orthorhombic Fr4IBr3F16 (Immm) by ML-r²SCAN => mean sound speed 1.3 km/s
hexagonal KMnP3O9 (P-6c2) by ML-r²SCAN => mean sound speed 3.6 km/s
tetragonal Ti3Mn2Ga intermetallic (P4/mmm) by ML-r²SCAN => mean sound speed 3.9 km/s
monoclinic Dy10Zr3Al3Fe6Si6B26 (Cm) by ML-r²SCAN => mean sound speed 4.7 km/s
BaSr5Ga4Cu6 (C2/m) by ML-r²SCAN => mean sound speed 2.0 km/s
rhombohedral Ti2Ru3Ga intermetallic (R-3m) by ML-r²SCAN => mean sound speed 2.9 km/s
tetragonal manganese cobalt arsenide (Mn3CoAs2) (P4/mmm) by ML-r²SCAN => mean sound speed 2.9 km/s
cubic Cs2HfTa3O9F3 (P213) by ML-r²SCAN => mean sound speed 3.1 km/s
tetragonal Ca2Rh3ZnGa4 intermetallic (P-4m2) by ML-r²SCAN => mean sound speed 2.0 km/s
orthorhombic barium mercury tin sulfide (Ba2HgSnS5) (Cmc21) by ML-r2SCAN+rVV10 => mean sound speed 2.1 km/s
rhombohedral Cu4Ag3Sn intermetallic (R-3m) by ML-r²SCAN => mean sound speed 2.0 km/s
monoclinic Cu5H40C9Br10N5O6 (P21/c) by ML-r2SCAN+rVV10 => mean sound speed 1.9 km/s
monoclinic beryllium copper nickel chloride (BeCuNiCl6) (C2) by ML-r2SCAN+U => mean sound speed 2.2 km/s
tetragonal lutetium magnesium tin nitride (Lu2MgSnN) (P4/mmm) by ML-r²SCAN => mean sound speed 3.1 km/s
monoclinic Co3Au2Sc2 intermetallic (C2/m) by ML-r²SCAN => mean sound speed 2.5 km/s
tetragonal ZrCuAg2 intermetallic (P4/mmm) by ML-r²SCAN => mean sound speed 2.2 km/s
orthorhombic niobium iron germanide (Nb3Fe2Ge3) (Cmcm) by ML-r²SCAN => mean sound speed 3.5 km/s
hexagonal titanium ruthenium carbide (TiRuC) (P-62m) by ML-r²SCAN => mean sound speed 5.0 km/s
VSc7I12 (P2/c) by ML-r2SCAN+rVV10 => mean sound speed 2.0 km/s
tetragonal Sc2TeSb3 (I4/mmm) by ML-r2SCAN+rVV10 => mean sound speed 2.6 km/s
tetragonal YPt9In2 intermetallic (P4/mmm) by ML-r²SCAN => mean sound speed 2.2 km/s
MgPtRuO6 (P-31c) by ML-r²SCAN => mean sound speed 3.6 km/s
rhombohedral copper beryllium cobalt oxide (CuBeCoO3) (R3m) by ML-r2SCAN+U => mean sound speed 4.4 km/s
hexagonal UCo4Sn intermetallic (P6/mmm) by ML-r²SCAN => mean sound speed 2.4 km/s
tetragonal yttrium gallium germanide (Y3Ga2Ge3) (I4cm) by ML-r²SCAN => mean sound speed 2.9 km/s
CaNiZn4 (Pmma) by ML-r²SCAN => mean sound speed 2.5 km/s
tetragonal lithium aluminum selenide (LiAlSe2) (I-42d) by ML-r2SCAN+rVV10 => mean sound speed 2.7 km/s
monoclinic LiSiSe3 (Cc) by ML-r2SCAN+rVV10 => mean sound speed 2.0 km/s
orthorhombic SnNiIn4 intermetallic (Pmma) by ML-r²SCAN => mean sound speed 1.8 km/s
triclinic C10H4Fe2O7S (P-1) by ML-r2SCAN+rVV10 => mean sound speed 2.1 km/s
tetragonal ZrNi9Sn2 intermetallic (P4/mmm) by ML-r²SCAN => mean sound speed 3.4 km/s
Sr2Y3Nb2PdSe8 (Cmm2) by ML-r2SCAN+rVV10 => mean sound speed 2.7 km/s